Properties predicted by machine learning for materials that may not exist (not simulated directly):

Within ML-r2SCAN, ZnRh2O4 (Fd-3m) is found to have an ionic permittivity of 3.33. Within ML-r2SCAN, Sr₂ScAlO₅ (strontium scandium aluminum oxide) (Cmc2₁) is found to have a distance to the next conduction band of 0.19 eV. Within ML-r2SCAN, Sr₂Al₂O₅ (strontium aluminum oxide) (Ima2) (at T = 300 K) is found to have a four phonon percent of heat carrying phonons scattering of 10.7. RaCuUO6 (P312) was studied in ML-r2SCAN, where its widest phonon gap equals 47 cm-1. Within ML-r2SCAN, HfRh2Ir (P4/mmm) is found to have a permittivity at 633 nm (ε1) of -6.1. Within ML-HSE06, ZrNb(PO₄)₃ (P2) is found to have a predicted least direct gap of 4.93 eV. Ta5Ba4Mn (P4/mmm) was studied in ML-r2SCAN, where its colour CIELAB (L*) equals 74.4. Within ML-r2SCAN, CrPb (P213) is found to have a spin polarisation of current of 7 %. Within ML-r2SCAN+SOC, Cs₁₁Li₃B₂H₂₀ (Cmmm) is found to have a r2SCAN gap with the coupling of 3.09 eV. intermetallic Mg₃Cu₃Ga₈ (I4/mmm) was studied in ML-r2SCAN, where its reflectance (450 nm) equals 72.6 %. Ba₃Zn₆Ni₄Ge₆ (barium zinc nickel germanide) (P1̄) was studied in ML-r2SCAN+rVV10, where its elastic constant (C33) equals 116 GPa. Cd₃O₂Cl₂ (P2₁/c) was studied in ML-r2SCAN, where its Young's modulus equals 59 GPa.